# Neural-network predictions (not calculations)

ML-HSE06+SOC run on AlAs0.25P0.75/GaAs0.4375Sb0.5625 on GaAs(001) finished: estimated bandgap of GaAs0.4375Sb0.5625 = 0.8 eV
ML-HSE06+SOC run on In0.3125Ga0.6875Sb/In0.4375Ga0.5625As0.375Sb0.625 on GaSb(001) finished: estimated bandgap of In0.4375Ga0.5625As0.375Sb0.625 = 0.25 eV
ML-HSE06+SOC run on GaAs0.0625P0.8125Sb0.125/ZnS0.25Se0.75 on GaP(001) finished: estimated bandgap of ZnS0.25Se0.75 = 2.4 eV
ML-HSE06+SOC run on junction between Cd0.625Zn0.375Se and Al0.3125In0.6875P, pseudomorphic on InP(001) finished: estimated bandgap of In0.6875Al0.3125P = 1.9 eV
ML-HSE06+SOC run on junction between aluminum arsenide and AlP0.125As0.875, pseudomorphic on InP(001) finished: estimated bandgap of AlAs0.875P0.125 = 1.6 eV
ML-HSE06+SOC run on junction between In0.3125Ga0.6875As0.8125Sb0.1875 and Ga0.5625In0.4375As, pseudomorphic on InP0.625Sb0.375(001) finished: estimated bandgap of In0.4375Ga0.5625As = 0.27 eV
ML-HSE06+SOC run on Si0.71875Ge0.28125/Si0.5Ge0.5 on Si(001) finished: estimated bandgap of Si0.5Ge0.5 = 0.8 eV
ML-HSE06+SOC run on junction between Zn0.9375Mg0.0625S0.1875Se0.8125 and Ga0.0625In0.9375P, pseudomorphic on InP(001) finished: estimated bandgap of In0.9375Ga0.0625P = 1.4 eV
ML-HSE06+SOC run on junction between Al0.75In0.25Sb and In0.5625Al0.4375As0.75Sb0.25, pseudomorphic on InAs(001) finished: estimated bandgap of In0.5625Al0.4375As0.75Sb0.25 = 0.8 eV
ML-HSE06+SOC run on junction between zinc selenide and Al0.75In0.25P, pseudomorphic on GaP0.625Sb0.375(001) finished: estimated bandgap of In0.25Al0.75P = 2.0 eV
ML-HSE06+SOC run on In0.3125Ga0.6875As0.4375P0.5625/AlAs on GaAs(001) finished: estimated bandgap of AlAs = 2.0 eV
ML-HSE06+SOC run on junction between gallium arsenide and Ga0.375In0.625P, pseudomorphic on Al0.3125Ga0.6875As(001) finished: estimated bandgap of In0.625Ga0.375P = 1.7 eV